Surrogate-model predictions

formula	symmetry	case	theory	remark	result
ZnGaInO$_4$	No. 10	substitutional boron impurity at the zinc site neighboring a substitutional lithium impurity at the zinc site, modeled as an ordered alloy	ML-estimated HSE	shallow levels aren't counted	(0/1+) defect level above the top of the valence band 0.42 eV
AlN	-	substitutional arsenic impurity at the nitrogen site neighboring a substitutional magnesium impurity at the aluminum site	ML-predicted HSE	shallow levels aren't counted	(0/1+) defect level above the top of the valence band 1.38 eV
m-HfO$_2$	-	substitutional tungsten impurity at the hafnium site neighboring vanadium at an interstitial site	surrogate HSE	shallow levels aren't counted	(3−/2−) defect level above the top of the valence band 5.35 eV
Si	-	substitutional palladium impurity neighboring vanadium at an interstitial site	ML-estimated HSE	shallow levels aren't counted	(1+/2+) defect level above the top of the valence band 0.04 eV
4H-SiC	P63mc	O on Si's site next to Te on C's site	surrogate HSE	shallow levels aren't counted	(2−/1−) defect level above the top of the valence band 3.11 eV
corundum (Al$_2$O$_3$)	-	substitutional beryllium impurity at the aluminum site neighboring carbon at an interstitial site	ML-HSE	shallow levels aren't counted	(1+/3+) defect level above the top of the valence band 2.73 eV
beta-Si$_3$N$_4$	-	substitutional gallium impurity at the silicon site neighboring lithium at an interstitial site	surrogate HSE	shallow levels aren't counted	(2−/0) defect level above the top of the valence band 5.2 eV
ZrHfO$_4$	No. 7	substitutional gallium impurity at the hafnium site neighboring a substitutional tantalum impurity at the zirconium site, modeled as an ordered alloy	ML-HSE	shallow levels aren't counted	(1+/2+) defect level above the top of the valence band 0.42 eV
hafnon (HfSiO$_4$)	-	substitutional copper impurity at the hafnium site neighboring a substitutional titanium impurity at the hafnium site	estimated HSE	shallow levels aren't counted	(2−/1−) defect level above the top of the valence band 2.03 eV
MgO	Fm-3m	interstitial Cr next to interstitial N	ML-predicted HSE	shallow levels aren't counted	(1−/0) defect level above the top of the valence band 5.64 eV
α-quartz GeO$_2$	No. 152	substitutional nitrogen impurity at the oxygen site neighboring fluorine at an interstitial site	estimated HSE	shallow levels aren't counted	(1+/2+) defect level above the top of the valence band 0.83 eV
ZnO	-	substitutional niobium impurity at the zinc site neighboring vanadium at an interstitial site	surrogate HSE	shallow levels aren't counted	(4+/5+) defect level above the top of the valence band 0.83 eV